crystal  space group  case  functional  remark  result
AgOCN  P2₁/m  (001) surface, from the bulk band edges  ML-r2SCAN+rVV10  -  IP 6.4 eV
Sr9Ge5  P63/m  -  ML-r²SCAN  -  compression modulus 30 GPa
MgCu₄O₃  Immm  -  ML-r²SCAN  -  compression modulus 112 GPa
V₃GaO₉  Pmc2₁  (110) surface, from the bulk band edges  ML-r²SCAN  -  IP 9.2 eV
VMgLiO₄  Cmcm  -  ML-HSE06  -  electronic dielectric constant 3.4
AlBe₂AgTe₄  Pmn2₁  -  ML-HSE06  -  estimated VBM–CBM gap 2.5 eV
PtRuPdNi₂Fe  I4/mmm  (213) surface  ML-r²SCAN  -  workfunction 4.8 eV
C7H11O15S2Sc3  P-1  -  ML-r2SCAN+rVV10  -  formation enthalpy -1.4 eV/atom
AuAl₇Mg₂  P4/mmm  -  ML-r²SCAN  -  estimated VBM–CBM gap 0.0 eV
TiGeAl  Cmcm  -  ML-r²SCAN  -  ρ(300 K) 21 uOhm cm
potassium stannate  P-3, #147  Nd replacing Sn  ML-DD-RSH-CAM  further charges may be stable; 4f levels left out  trap level Et − Ev (+1/0) 2.6 eV
Mg8Au2In3  Cmmm  -  ML-r²SCAN  -  estimated VBM–CBM gap 0.0 eV
two-layer Co₂PTe₂ slab  -  -  ML-r2SCAN+rVV10  this method failed a lab check  interfacial work of separation 0.40 J m-2
CaZn₂As₂(101̄1) [P3̄m1]/NaYS₂(0001) [R3̄m] heterostructure  -  -  ML-r2SCAN+rVV10 with HSE06 band edges  -  ΔEv (film relative to the substrate) 2.3 eV
CoB(001) [Pnma]/BN(110) [F4̄3m]  -  -  ML-r2SCAN+rVV10 with HSE06 band edges  this method failed a lab check  φBn 3.2 eV
Ta₂Zr₃  P4/mbm  (301) surface  ML-r²SCAN  -  workfunction 3.6 eV